Machine-learning estimates, not calculations

Task: estimate the ML-predicted r2SCAN+rVV10 result for the cubic V3Sn (110)/tetragonal InBi (001) interface.
Answer: interface separation energy 2.92 J m-2

Task: estimate the ML-predicted r2SCAN+rVV10 result for the α-Tl (0001)/monoclinic Ni3Sn4 (100) interface.
Answer: interface separation energy 1.82 J m-2

Task: estimate the ML-predicted r2SCAN+rVV10 result for the orthorhombic HfTe5 (010)/rhombohedral NaYS2 (10-11) interface (remark: this method failed a lab check: work of separation).
Answer: interface separation energy 0.31 J m-2

Q: What does ML-predicted r2SCAN+rVV10 give for the cubic ScSb (100)/monoclinic CuAl (11-2) interface?
A: The interface separation energy is 1.45 J m-2.

Task: estimate the ML-predicted r2SCAN+rVV10 result for the orthorhombic YGe3 (001)/zircon GdVO4 (110) interface (remark: this method failed a lab check: work of separation).
Answer: interface separation energy 1.01 J m-2

Task: estimate the ML-predicted r2SCAN+rVV10 result for the tetragonal W2B (211)/cubic Fe (110) interface.
Answer: interface separation energy 5.64 J m-2

Task: estimate the ML-predicted r2SCAN+rVV10 result for the orthorhombic YGe3 (001)/cubic V3Sn (111) interface.
Answer: interface separation energy 3.39 J m-2

Task: estimate the ML-predicted r2SCAN+rVV10 result for the hexagonal Ti2GaC (0001)/tetragonal BaSrTi2O6 (100) [perovskite (110)] interface (remark: this method failed a lab check: work of separation).
Answer: interface separation energy 2.79 J m-2

Q: What does ML-predicted r2SCAN+rVV10 give for I41/a BaMoO4(001) on P42/nmc ZrO2(001)?
A: The interface separation energy is 1.25 J m-2.

Q: What does ML-predicted r2SCAN+rVV10 give for Pm-3m HfIr3(110) on Pnma Nd2S3(101) (remark: this method failed a lab check: work of separation)?
A: The interface separation energy is 2.33 J m-2.

Q: What does ML-predicted r2SCAN+rVV10 give for the cubic YMg (110)/tetragonal NbAs (103) interface?
A: The interface separation energy is 2.5 J m-2.

Q: What does ML-predicted r2SCAN+rVV10 give for P63/mmc Ru(10-11) on P63/mmc ScTe(10-13)?
A: The interface separation energy is 3.18 J m-2.

Q: What does ML-predicted r2SCAN+rVV10 give for Fm-3m CsF(100) on F-43m ZnSe(100)?
A: The interface separation energy is 0.37 J m-2.

Task: estimate the ML-predicted r2SCAN+rVV10 result for Fm-3m Al(110) on P4/nmm NdOBr(001) (remark: this method failed a lab check: work of separation).
Answer: interface separation energy 0.28 J m-2

Task: estimate the ML-predicted r2SCAN+rVV10 result for the orthorhombic Y3Ge5 (011)/CaF2-type NiSi2 (110) interface.
Answer: interface separation energy 1.61 J m-2

Q: What does ML-predicted r2SCAN+rVV10 give for the cubic BaO (100)/tetragonal ZnGeP2 (100) interface?
A: The interface separation energy is 1.1 J m-2.